formula; method; remark; work of separation per unit area [J m⁻²]
WN (10-12) (P-6m2)/RhTe (10-11) (P6_3/mmc) interface; ML-r²SCAN+rVV10; this method failed a lab check; 3.2
PdS2 (001) (Pbca)/Cs2PbCl6 (100) (Fm-3m) interface; ML-r²SCAN+rVV10; this method failed a lab check; 0.2
GeAsSe (001) (Pnna)/SiO2 (100) (P4_12_12) interface; ML-r²SCAN+rVV10; this method failed a lab check; 0.9
Cu2WS4 (001) (I-42m)/BaO2 (001) (I4/mmm) interface; ML-r²SCAN+rVV10; this method failed a lab check; 0.3
Im-3m Li(111) on P63/mmc BN(0001); ML-r²SCAN+rVV10; this method failed a lab check; 0.2
SrSnO3 (001) (Pnma)/HfSe2 (0001) (P-3m1) interface; ML-r²SCAN+rVV10; this method failed a lab check; 0.4
I-42d AgGaS2(101) on I-4 ZnAl2Te4(001); ML-r²SCAN+rVV10; this method failed a lab check; 0.7
P63/mmc CuScO2(11-20) on Fm-3m HfN(100); ML-r²SCAN+rVV10; this method failed a lab check; 1.9
Pnma IrSi(101) on P6322 BaFe2O4(0001); ML-r²SCAN+rVV10; this method failed a lab check; 2.1
TaO2 (110) (P4_2/mnm)/Pb (111) (Fm-3m) interface; ML-r²SCAN+rVV10; this method failed a lab check; 0.8
ScAs (100) (Fm-3m)/GeSe (001) (Pnma) interface; ML-r²SCAN+rVV10; this method failed a lab check; 0.6
BaMg2P2 (0001) (P-3m1)/GaSb (111)A (F-43m) interface; ML-r²SCAN+rVV10; this method failed a lab check; 0.9
VN (100) (Fm-3m)/CsCuO (100) (Cmcm) interface; ML-r²SCAN+rVV10; this method failed a lab check; 0.7
Pm-3m Ca3SnO(100) on F-43m SiGe(110); ML-r²SCAN+rVV10; this method failed a lab check; 1.6
Fm-3m RbCl(100) on P-3m1 ZrTe2(0001); ML-r²SCAN+rVV10; this method failed a lab check; 0.2
TiSb2 (110) (I4/mcm)/SrCaSi (001) (Pnma) interface; ML-r²SCAN+rVV10; this method failed a lab check; 1.4
K2SO4 (100) (Pnma)/BaS (100) (Fm-3m) interface; ML-r²SCAN+rVV10; this method failed a lab check; 0.4
Fd-3m YNi2(110) on C2/m TiO(001); ML-r²SCAN+rVV10; this method failed a lab check; 2.8
FeNi3 (110) (Pm-3m)/AgInS2 (101) (I-42d) interface; ML-r²SCAN+rVV10; this method failed a lab check; 2.3
P-62m Yb3Si5(10-10) on Fm-3m BaTe(100); ML-r²SCAN+rVV10; this method failed a lab check; 0.8
Ag2O3 (010) (Fdd2)/MgO (100) (Fm-3m) interface; ML-r²SCAN+rVV10; this method failed a lab check; 1.2
Fm-3m LiBr(100) on I4/mmm Ba4Sb2O(001); ML-r²SCAN+rVV10; this method failed a lab check; 0.4
NaI (100) (Fm-3m)/MoSe2 (0001) (P6_3/mmc) interface; ML-r²SCAN+rVV10; this method failed a lab check; 0.2
R-3m RbNdS2(10-14) on Fm-3m TbAs(100); ML-r²SCAN+rVV10; this method failed a lab check; 0.8